Estimates from a network trained on simulations for real and hypothetical materials:

compound & symmetry & case & method & remark & result \\
\hline
Fm-3m NaCl(100)/F-43m CuI(110) heterojunction & - & - & ML-r2SCAN+rVV10 with HSE06 band edges & - & valence band offset E$_v$(NaCl) − E$_v$(CuI) -2.8 eV \\
I4/mcm Zr2Si(211) on C2/m Lu2Si2O7(110) & - & - & ML-r2SCAN+rVV10 with HSE06 band edges & this method failed a lab check & electron barrier height 1.7 eV \\
Cu$_3$TaSSe$_3$ & R3m & Cu$_{\mathrm{i}}$ migration, ion charge: 1, path: the easiest & ML-HSE06 on a learned potential's paths & - & migration barrier 0.2 eV \\
Cmcm KCuO2(010) on P63mc MgTe(10-10) & - & - & ML-r2SCAN+rVV10 & this method failed a lab check & work of separation per unit area 0.1 J/m² \\